Machine-learning estimates, not calculations

compound  system  functional  remark  result
4H-SiC  C vacancy paired with Nb substituting for C at nearest-neighbour distance  ML-predicted HSE06  shallow levels aren't counted  ε(+1/0) above the valence band maximum 1.85 eV
θ-Al2O3  nearest-neighbor pair of a Cl interstitial and Ca on the Al site  ML-predicted HSE06  shallow levels aren't counted  ε(0/-1) − E_V 2.91 eV
diamond cubic Si  Bi_Si-Fe_i pair  estimated HSE06  shallow levels aren't counted  +1/0 thermodynamic level (from VBM) 1.05 eV